Compound; Symmetry; System; Functional; Remark; Result
F7 Fr2 Hg2 Rb1; I4/mmm; one fluorine and one rubidium atom with their lattice sites swapped, charge: 0; ML-r2SCAN; -; formation energy of a pair of neighbouring anti-site defects 2.90 eV
Ni3C(10-14) (R-3c) deposited on FeSb3(110) (Im-3); -; -; ML-r2SCAN+rVV10 with HSE06 band edges; this method failed a lab check; n-type Schottky barrier height 0.57 eV